Approximate values: calculated results with some random noise added.

When a V3Sr/silica stack (remark: a learned potential made the glass) is treated with approximate r²SCAN, the unrelaxed work of separation is 1.91 J/m².
Applied to a La3Cd/hafnium oxide stack (remark: a learned potential made the glass), approximate r²SCAN gives the unrelaxed work of separation as 3.46 J/m².
Property: unrelaxed work of separation; system: ML h-BN on a purple plague (111) electrode; approximate r²SCAN+rVV10 value: about 0.7 J/m².
The approximate r²SCAN unrelaxed work of separation for a RhW/hafnium oxide stack (remark: a learned potential made the glass) is 2.18 J/m².
Checked the approximate r²SCAN+rVV10 unrelaxed work of separation for ML platinum disulfide on a Ta2Se electrode and got about 0.15 J/m².
The approximate r²SCAN number for the unrelaxed work of separation of a crystalline HfNbN2/hafnium oxide stack, interfacial oxygen 2 nm⁻² (remark: a learned potential made the glass) is about 4.1 J/m².
We consider ML tin selenide on a cobalt disilicide (111) electrode (remark: the sheet didn't stay whole), for which the approximate r²SCAN+rVV10 unrelaxed work of separation is 0.95 J/m².
For a system consisting of ML molybdenum diselenide on an aluminum(111) electrode, the approximate r²SCAN+rVV10 unrelaxed work of separation is about 0.4 J/m².
Estimated unrelaxed work of separation for Ta3Hf on amorphous SiO2 (remark: a learned potential made the glass) (approximate r²SCAN): 2.98 J/m².
For monolayer HfSe2 on HfN(100), approximate r²SCAN+rVV10 gives the unrelaxed work of separation as 1.5 J/m².
If you need the unrelaxed work of separation for ML platinum ditelluride on a nickel disilicide (111) electrode, approximate r²SCAN+rVV10 gives 0.5 J/m².
Based on approximate r²SCAN+rVV10, the unrelaxed work of separation for monolayer HfSe2 on Hf(0001) is estimated at about 2.19 J/m².
For a crystalline copper/alumina stack, interfacial oxygen 4.5 nm⁻² (remark: a learned potential made the glass), the approximate r²SCAN unrelaxed work of separation is 2.65 J/m².
In this work, the unrelaxed work of separation for ML WSSe (S side down) on a nickel ditelluride electrode at the approximate r²SCAN+rVV10 level is 0.5 J/m².
